Predictions of a model fitted to DFT for real and hypothetical materials (not first-principles results)

formula & theory & remark & metal gate effective work function [eV] \\
\hline
Sn₃Pb in contact with amorphous ZrO₂ & ML-r²SCAN & a learned potential made the glass; this method failed a lab check & 4.25 \\
TiHf in contact with amorphous HfSiO₄ & ML-r²SCAN & a learned potential made the glass; this method failed a lab check & 3.94 \\
GaSn in contact with amorphous SiO₂ & ML-r²SCAN & a learned potential made the glass; this method failed a lab check & 4.24 \\
Ti₃Fe in contact with amorphous HfO₂ & ML-r²SCAN & a learned potential made the glass; this method failed a lab check & 3.54 \\
largely disordered Au₃Ca in contact with amorphous Al₂O₃ & ML-r²SCAN & a learned potential made the glass; this method failed a lab check & 3.98 \\
Al₃Ta in contact with amorphous SiO₂ & ML-r²SCAN & a learned potential made the glass; this method failed a lab check & 3.98 \\
crystalline Pd₃Zr in contact with amorphous HfO₂, with 2 O/nm² at the interface & ML-r²SCAN & a learned potential made the glass; this method failed a lab check & 4.29 \\
crystalline Cr3Be on amorphous ZrO2 & ML-r²SCAN & a learned potential made the glass; this method failed a lab check & 3.92 \\
Ru₃Al in contact with amorphous ZrO₂, with 2 O/nm² at the interface & ML-r²SCAN & a learned potential made the glass; this method failed a lab check & 4.45 \\
Ba₃Ti in contact with amorphous Al₂O₃, with 7 O/nm² at the interface & ML-r²SCAN & a learned potential made the glass; this method failed a lab check & 3.14 \\
Ta3Sc on amorphous HfO2 with 7 O/nm² between them & ML-r²SCAN & a learned potential made the glass; this method failed a lab check & 3.51 \\
largely disordered Zr₃Ni in contact with amorphous HfO₂ & ML-r²SCAN & a learned potential made the glass; this method failed a lab check & 3.56 \\
crystalline NbHfC₂ in contact with amorphous HfSiO₄ & ML-r²SCAN & a learned potential made the glass; this method failed a lab check & 4.28 \\
AlTl in contact with amorphous HfSiO₄ & ML-r²SCAN & a learned potential made the glass; this method failed a lab check & 3.94 \\
CoIr in contact with amorphous SiO₂ & ML-r²SCAN & a learned potential made the glass; this method failed a lab check & 4.73 \\
crystalline W₃Mg in contact with amorphous Al₂O₃ & ML-r²SCAN & a learned potential made the glass; this method failed a lab check & 4.07 \\
Ni3Fe on amorphous HfO2 & ML-r²SCAN & a learned potential made the glass; this method failed a lab check & 4.27 \\
largely disordered Hf3Cu on amorphous ZrO2 & ML-r²SCAN & a learned potential made the glass; this method failed a lab check & 3.65 \\
crystalline AlTl on amorphous Al2O3 & ML-r²SCAN & a learned potential made the glass; this method failed a lab check & 3.62 \\
AgAl in contact with amorphous SiO₂ & ML-r²SCAN & a learned potential made the glass; this method failed a lab check & 3.98 \\
largely disordered AgMo in contact with amorphous HfO₂, with 7 O/nm² at the interface & ML-r²SCAN & a learned potential made the glass; this method failed a lab check & 4.85 \\
AlNb in contact with amorphous ZrO₂ & ML-r²SCAN & a learned potential made the glass; this method failed a lab check & 3.75 \\
Ni₃Ir in contact with amorphous ZrO₂, with 4.5 O/nm² at the interface & ML-r²SCAN & a learned potential made the glass; this method failed a lab check & 5.09 \\
HfMg in contact with amorphous ZrO₂ & ML-r²SCAN & a learned potential made the glass; this method failed a lab check & 3.57 \\